ML estimates for known or invented materials (not first-principles results)

| Formula | Space group | Functional | Rigidity modulus [GPa] |
|---|---|---|---|
| BaH2 | P-3m1 | ML-r2SCAN+rVV10 | 16.7 |